# Learned estimates of DFT results for materials that may not exist

Sr2Li4GaRhO8 (P-1) was studied in ML-r2SCAN meta-GGA, where its phonon band center equals 354 cm^-1.
K3MnCl5 (R3) was studied in ML-r2SCAN+U+rVV10, where its phonon band center equals 133 cm^-1.
MgTiN2 (I-42d, No. 122) was studied in ML-r2SCAN meta-GGA, where its phonon band center equals 430 cm^-1.
Within ML-r2SCAN+rVV10, Mn2CrPtS4O4 (C2/c, No. 15) is found to have a phonon band center of 314 cm^-1.
Ag6CaI8 (Fm-3m, No. 225) was studied in ML-r2SCAN+rVV10, where its phonon band center equals 73.8 cm^-1.
LaCoGa (F-43m, No. 216) was studied in ML-r2SCAN+rVV10, where its phonon band center equals 124 cm^-1.
Tl4SiSe4 (Cc, No. 9) was studied in ML-r2SCAN+rVV10, where its phonon band center equals 113 cm^-1.
Within ML-r2SCAN meta-GGA, CdZrWO6 (P42nm, No. 102) is found to have a phonon band center of 345 cm^-1.